Compound	Space group	System	Theory	Remark	Result
hexagonal strontium platinum antimonide (SrPtSb)	P63/mmc, hexagonal	(10-14) surface plane	ML-DFT-r2SCAN	-	work function 3.8 eV
Ni2P/β-Ga2O3 (100) contact	-	-	ML-DFT-r2SCAN	-	interfacial energy 1.5 J m⁻²
orthorhombic thallium indium chromium oxide (TlInCr2O8)	Pmmn, orthorhombic	(001) surface plane, from the bulk band edges	ML-DFT-r2SCAN	-	IP 7.4 eV
C2/m CuAl(001) on Pmn21 Cu2MgSiS4(110)	-	-	ML-r²SCAN+rVV10	this method failed a lab check	work of separation 1.0 J m⁻²
WC (10-10) on top of ScNbO4 (110)	-	-	ML-r²SCAN+rVV10	this method failed a lab check	work of separation 1.1 J m⁻²
Li (110)–In2O3 (01−12) (corundum structure) interface	-	-	ML-r²SCAN+rVV10 with HSE06 band edges	-	Ec − EF at the interface -0.7 eV
tetragonal ytterbium sulfide (YbS2)	P4/nmm, tetragonal	-	ML-r²SCAN+rVV10	-	compression modulus 81 GPa
P in Ir at 900 K	-	-	ML-DFT-r2SCAN	-	grain boundary segregation free energy -1.7 eV